Machine-learning estimates, not calculations

crystal, space group, system, functional, remark, result
wurtzite GaN, P63mc, "Sc atom occupying a Ga site next to an extra, interstitial C atom", ML-estimated HSE06, shallow levels aren't counted, ε(+2/+1) above the valence band maximum 1.13 eV
beta-Si3N4, P63/m, nearest-neighbour configuration of one C atom in place of a host Si atom and Zr occupying one Si site, surrogate HSE06, shallow levels aren't counted, transition level above valence band (0/-1) 3.55 eV
zinc-blende GaSb, -, one Re atom in place of a host Ga atom immediately neighbouring substitutional Y on the Ga site, surrogate HSE06, shallow levels aren't counted, location of ε(+2/+1) above the valence band edge 0.07 eV
zircon-type ZrSiO4, -, Si interstitial as a nearest neighbour of one Ta atom in place of a host Zr atom, ML-HSE06, shallow levels aren't counted, "-2/-3 level, VBM-referenced 6.25 eV"